formula, symmetry, system, functional, result
Ca4LaIn4Pd5, R3m, -, ML-r²SCAN+rVV10, magnetic moment 0.000 μB/atom
silver zinc zirconium sulfide (Ag₂ZnZrS₄), "I4̄2m, #121", at a temperature of 300 K, ML-r2SCAN meta-GGA, lattice thermal diffusivity αL 0.44 mm²/s
Ta2PdSi, P21/m, -, ML-r2SCAN meta-GGA, ε2^inter(1 eV) 33.6
Ti₄NbC₄N, "C2/m, #12", -, ML-r2SCAN meta-GGA, elastic stiffness constant C44 212.0 GPa